Within ML-hybrid DFT (HSE06), Bi2FeS4(001) surface [Pnma] (from the bulk band edges) is found to have an E_vac − E_VBM of 5.9 eV.